monolayer arsenene on Ru(10-10) was studied in ML-r2SCAN+rVV10, where its unrelaxed work of adhesion equals 3.56 J m-2.

the TaN(110)–1L BiOCl interface was studied in ML-r2SCAN+rVV10, where its unrelaxed work of adhesion equals 2.50 J m-2.

Within ML-r2SCAN+rVV10, monolayer GaTe on NiSi2(111) is found to have an unrelaxed work of adhesion of 0.31 J m-2.

the NbC(100)–1L MoTe2 interface was studied in ML-r2SCAN+rVV10, where its unrelaxed work of adhesion equals 0.74 J m-2.

the Ag(111)–1L GaS interface was studied in ML-r2SCAN+rVV10, where its unrelaxed work of adhesion equals 0.44 J m-2.

the TiC(100)–1L MoSSe (Se side down) interface was studied in ML-r2SCAN+rVV10, where its unrelaxed work of adhesion equals 0.45 J m-2.

Within ML-r2SCAN+rVV10, the TiSe2–1L GaSe interface is found to have an unrelaxed work of adhesion of 0.25 J m-2.

the Sb(0001)–1L Bi2Te3 interface was studied in ML-r2SCAN+rVV10, where its unrelaxed work of adhesion equals 0.29 J m-2.

Within ML-r2SCAN+rVV10, the NbSe2–1L Bi2Te3 interface is found to have an unrelaxed work of adhesion of 0.28 J m-2.

the Re(10-10)–1L InSe interface was studied in ML-r2SCAN+rVV10, where its unrelaxed work of adhesion equals 4.04 J m-2.

Within ML-r2SCAN+rVV10, the WSi2(110)–1L MoS2 interface is found to have an unrelaxed work of adhesion of 0.95 J m-2.

the Rh(111)–1L ZrS2 interface was studied in ML-r2SCAN+rVV10, where its unrelaxed work of adhesion equals 1.92 J m-2.

monolayer GeS on NiAl(110) was studied in ML-r2SCAN+rVV10, where its unrelaxed work of adhesion equals 1.31 J m-2.

the Fe(110)–1L PtSe2 interface was studied in ML-r2SCAN+rVV10, where its unrelaxed work of adhesion equals 1.81 J m-2.

Within ML-r2SCAN+rVV10, the NiSi2(111)–1L SnSe2 interface is found to have an unrelaxed work of adhesion of 0.91 J m-2.

Within ML-r2SCAN+rVV10, the TiSe2–1L InSe interface is found to have an unrelaxed work of adhesion of 0.24 J m-2.

Within ML-r2SCAN+rVV10, the HfN(100)–1L WSSe (S side down) interface is found to have an unrelaxed work of adhesion of 1.42 J m-2.

monolayer HfS2 on IrO2(110) was studied in ML-r2SCAN+rVV10, where its unrelaxed work of adhesion equals 0.35 J m-2.

Within ML-r2SCAN+rVV10, monolayer HfS2 on Y(10-10) is found to have an unrelaxed work of adhesion of 2.62 J m-2.

monolayer α-In2Se3 (octahedral In down) on IrO2(110) was studied in ML-r2SCAN+rVV10, where its unrelaxed work of adhesion equals 0.96 J m-2.

monolayer MoTe2 on Zr(10-10) was studied in ML-r2SCAN+rVV10, where its unrelaxed work of adhesion equals 1.80 J m-2.

Within ML-r2SCAN+rVV10, the CoSi2(111)–1L ZrNCl interface is found to have an unrelaxed work of adhesion of 0.27 J m-2.

the TiN(110)–1L GeS interface was studied in ML-r2SCAN+rVV10, where its unrelaxed work of adhesion equals 3.38 J m-2.

the Mo(111)–1L α-In2Se3 (tetrahedral In down) interface was studied in ML-r2SCAN+rVV10, where its unrelaxed work of adhesion equals 4.82 J m-2.

Within ML-r2SCAN+rVV10, the Al(100)–1L phosphorene interface is found to have an unrelaxed work of adhesion of 0.70 J m-2.

Within ML-r2SCAN+rVV10, the Re(0001)–1L SnO interface is found to have an unrelaxed work of adhesion of 1.65 J m-2.

Within ML-r2SCAN+rVV10, the ZrSiSe–1L BiOCl interface is found to have an unrelaxed work of adhesion of 0.22 J m-2.

Within ML-r2SCAN+rVV10, the Mg(10-10)–1L SnO interface is found to have an unrelaxed work of adhesion of 0.37 J m-2.

the MoSi2(110)–1L BiOI interface was studied in ML-r2SCAN+rVV10, where its unrelaxed work of adhesion equals 0.59 J m-2.

the Cd(10-10)–1L MoSi2N4 interface was studied in ML-r2SCAN+rVV10, where its unrelaxed work of adhesion equals 0.32 J m-2.

Within ML-r2SCAN+rVV10, the Ti(0001)–1L ZrSe3 interface is found to have an unrelaxed work of adhesion of 4.99 J m-2.

Within ML-r2SCAN+rVV10, the TiSe2–1L MoSSe (S side down) interface is found to have an unrelaxed work of adhesion of 0.28 J m-2.